Al₂O₃/crystalline AlPt interface, with 7 interfacial O atoms per nm²
functional: ML-DFT (r2SCAN)
remark: a learned potential made the glass; this method failed a lab check
effective work function of the metal on the dielectric: 4.9 eV

CaZr on amorphous Al2O3
functional: ML-DFT (r2SCAN)
remark: a learned potential made the glass; this method failed a lab check
effective work function of the metal on the dielectric: 3.3 eV

Al₂O₃/crystalline Cd₃Al interface, with 7 interfacial O atoms per nm²
functional: ML-DFT (r2SCAN)
remark: a learned potential made the glass; this method failed a lab check
effective work function of the metal on the dielectric: 4.7 eV

HfO₂/crystalline Ta₃HfN₄ interface
functional: ML-DFT (r2SCAN)
remark: a learned potential made the glass; this method failed a lab check
effective work function of the metal on the dielectric: 4.5 eV

Al₂O₃/Pb₃Sr interface
functional: ML-DFT (r2SCAN)
remark: a learned potential made the glass; this method failed a lab check
effective work function of the metal on the dielectric: 3.5 eV

crystalline V3ZrN4 on amorphous HfO2
functional: ML-DFT (r2SCAN)
remark: a learned potential made the glass; this method failed a lab check
effective work function of the metal on the dielectric: 3.8 eV

HfSiO₄/largely disordered Be₃Ni interface
functional: ML-DFT (r2SCAN)
remark: a learned potential made the glass; this method failed a lab check
effective work function of the metal on the dielectric: 4.1 eV

HfO₂/crystalline Pt₃Hf interface
functional: ML-DFT (r2SCAN)
remark: a learned potential made the glass; this method failed a lab check
effective work function of the metal on the dielectric: 4.5 eV

Al₂O₃/crystalline Tc interface, with 4.5 interfacial O atoms per nm²
functional: ML-DFT (r2SCAN)
remark: a learned potential made the glass; this method failed a lab check
effective work function of the metal on the dielectric: 4.9 eV

Al₂O₃/crystalline RhRu interface, with 4.5 interfacial O atoms per nm²
functional: ML-DFT (r2SCAN)
remark: a learned potential made the glass; this method failed a lab check
effective work function of the metal on the dielectric: 5.7 eV

Fe3Mg on amorphous SiO2
functional: ML-DFT (r2SCAN)
remark: a learned potential made the glass; this method failed a lab check
effective work function of the metal on the dielectric: 3.5 eV

ZrO₂/Re₃In interface
functional: ML-DFT (r2SCAN)
remark: a learned potential made the glass; this method failed a lab check
effective work function of the metal on the dielectric: 4.2 eV

HfO₂/W₃Tc interface
functional: ML-DFT (r2SCAN)
remark: a learned potential made the glass; this method failed a lab check
effective work function of the metal on the dielectric: 3.9 eV

SiO₂/Tc₃Cu interface
functional: ML-DFT (r2SCAN)
remark: a learned potential made the glass; this method failed a lab check
effective work function of the metal on the dielectric: 4.1 eV

HfSiO₄/largely disordered Zr₃Tl interface
functional: ML-DFT (r2SCAN)
remark: a learned potential made the glass; this method failed a lab check
effective work function of the metal on the dielectric: 3.9 eV

HfO₂/largely disordered Ta₃Ti interface
functional: ML-DFT (r2SCAN)
remark: a learned potential made the glass; this method failed a lab check
effective work function of the metal on the dielectric: 3.7 eV